Estimates for ideal, clean interfaces

According to surrogate r2SCAN+rVV10, fcc silver(100)/β-Mo2N(001) has a separation work of 2.23 J m-2. According to surrogate r2SCAN+rVV10, orthorhombic strontium pyrotantalate (010)/orthorhombic calcium zirconate (010) has a separation work of 1.29 J m-2. At the surrogate r2SCAN+rVV10 level, Pm-3n W(100) on P63/mmc Re(0001) shows a separation work of 5.92 J m-2. At the surrogate r2SCAN+rVV10 level, tetragonal TaMoN(001)/hexagonal niobium nitride (10-10) shows a separation work of 1.59 J m-2. At the surrogate r2SCAN+rVV10 level, Fm-3m LaSb(100) on C2/c BiVO4(11-1) (remark: this method failed a lab check: work of separation) shows a separation work of 1.1 J m-2. According to surrogate r2SCAN+rVV10, orthorhombic platinum digermanide (010)/fcc silver(110) has a separation work of 1.76 J m-2. At the surrogate r2SCAN+rVV10 level, Im-3m Cs(111) on P-6m2 WC(10-11) shows a separation work of 0.76 J m-2. According to surrogate r2SCAN+rVV10, Pnma PdSi(011) on P4/mbm Hf3Si2(100) has a separation work of 3.36 J m-2. At the surrogate r2SCAN+rVV10 level, R-3 La4Ti3O12(01-12) on P63/mmc LiO(0001) shows a separation work of 1.5 J m-2. At the surrogate r2SCAN+rVV10 level, P6/mmm MgB2(10-10) on P63/mmc RhTe(10-11) shows a separation work of 3.34 J m-2. At the surrogate r2SCAN+rVV10 level, P-4m2 AlInP2(112) [zincblende (110)] on P-43m Cu3VSe4(110) shows a separation work of 0.96 J m-2. At the surrogate r2SCAN+rVV10 level, tetragonal Mn2Au(110)/tetragonal copper dialuminide (110) shows a separation work of 2.88 J m-2.